# Values estimated by a neural network for possibly hypothetical materials

Ra3Hf4Cu4Se13 (space group I-42m) by ML-r2SCAN -> Debye temperature of the mean phonon frequency 238 K
Li3PS4 (space group I-42m) by ML-r2SCAN -> largest shear thickness coupling k2 6.3 %